Estimated by a model fitted to DFT

* monoclinic TaTe2(20-1)/TiAl3-type NbGa3(001) stack: ML-r2SCAN+rVV10 work of separation (WoS) 0.99 J/m^2
* Im-3m Cs(110) on P42/mnm MgH2(110): ML-r2SCAN+rVV10 (remark: this method failed a lab check: work of separation) work of separation (WoS) 0.51 J/m^2
* Pnma NiGe(101) on R-3m Sr2NI(11-20): ML-r2SCAN+rVV10 (remark: this method failed a lab check: work of separation) work of separation (WoS) 1.25 J/m^2
* trigonal NiTe2(0001)/tetragonal BaCu2O2(112) stack: ML-r2SCAN+rVV10 (remark: this method failed a lab check: work of separation) work of separation (WoS) 0.68 J/m^2
* film of Pt(001) on ScPO4(100) (zircon type): ML-r2SCAN+rVV10 (remark: this method failed a lab check: a work of adhesion's change between two substrates) interfacial cleavage energy 0.76 J/m^2
* cubic TaN(100)/orthorhombic Ag3Sn(001) stack: ML-r2SCAN+rVV10 work of separation (WoS) 1.35 J/m^2
* film of Ce(001) on TaN(10−10) (tungsten carbide structure): ML-r2SCAN+rVV10 (remark: this method has passed no lab check, and failed one on pairs that react) interfacial cleavage energy 2.99 J/m^2
* I4/mcm CoSn2(110) on I-42d MgGeP2(101): ML-r2SCAN+rVV10 (remark: this method failed a lab check: work of separation) work of separation (WoS) 1.34 J/m^2
* cubic YMg(100)/hexagonal Tm(0001) stack: ML-r2SCAN+rVV10 work of separation (WoS) 2.16 J/m^2
* orthorhombic Sr3As4(110)/cubic PbS(100) stack: ML-r2SCAN+rVV10 work of separation (WoS) 0.69 J/m^2
* R-3m Al4C3(0001) on Fm-3m GeTe(100): ML-r2SCAN+rVV10 work of separation (WoS) 0.52 J/m^2
* orthorhombic Pt2Ge3(001)/tetragonal TiAl3(112) stack: ML-r2SCAN+rVV10 work of separation (WoS) 2.54 J/m^2
* P-Ti3AlC(100)/hexagonal VB2(10-12) stack: ML-r2SCAN+rVV10 work of separation (WoS) 4.81 J/m^2
* orthorhombic VB(010)/rutile-type RuO2(101) stack: ML-r2SCAN+rVV10 work of separation (WoS) 4.54 J/m^2
* rhombohedral Ti5Al2C3(0001)/tetragonal Ba4As2O(001) stack: ML-r2SCAN+rVV10 (remark: this method failed a lab check: work of separation) work of separation (WoS) 1.52 J/m^2
* face-centered cubic Al(111)/tetragonal TaP(001) stack: ML-r2SCAN+rVV10 work of separation (WoS) 4.08 J/m^2
* orthorhombic Na2PtO2(011)/rhombohedral KErS2(10-14) stack: ML-r2SCAN+rVV10 work of separation (WoS) 0.62 J/m^2
* tetragonal CuAl2(101)/orthorhombic Ti6Ge5(011) stack: ML-r2SCAN+rVV10 work of separation (WoS) 2.97 J/m^2
* P4/mmm MnPt(001) on P6/mmm YCo5(10-10): ML-r2SCAN+rVV10 work of separation (WoS) 4.34 J/m^2
* I4/mcm Ir3Si(001) on Pnma NdRhO3(100): ML-r2SCAN+rVV10 (remark: this method failed a lab check: work of separation) work of separation (WoS) 3.11 J/m^2
* cubic SrTiO3(110)/orthorhombic Ca2SnO4(101) stack: ML-r2SCAN+rVV10 work of separation (WoS) 1.3 J/m^2
* rhombohedral NaInSe2(10-14)/cubic RbF(100) stack: ML-r2SCAN+rVV10 work of separation (WoS) 0.44 J/m^2
* Fm-3m Co2MnGa(100) on Pm-3m BaSnO3(100): ML-r2SCAN+rVV10 (remark: this method failed a lab check: work of separation) work of separation (WoS) 2.94 J/m^2
* Pm-3n Mo3Ge(110) on Fm-3m TbAs(100): ML-r2SCAN+rVV10 work of separation (WoS) 2.79 J/m^2